Predictions of a model fitted to DFT for known or invented materials:

crystal	symmetry	system	method	remark	(0/+) CTL above the VBM [eV]
orthorhombic AlCo$_{3}$O$_{6}$	Cmc2$_{1}$, #36	O vacancy	ML-DD-RSH-CAM	further charges may be stable	2.9